Machine-learning estimates, not calculations

Compound & Symmetry & Case & Functional & Migration barrier [eV] \\
\hline
bulk 2H-molybdenum disulphide & - & Nb$_\text{i}$ diffusion, singly positive & ML-predicted r2SCAN & 1.32 \\
ZrO2 & P42/nmc & Zn migration by the vacancy mechanism, tetragonal, on Zr's site, paired with a vacancy of Zr, charge -6 & surrogate r2SCAN & 2.55 \\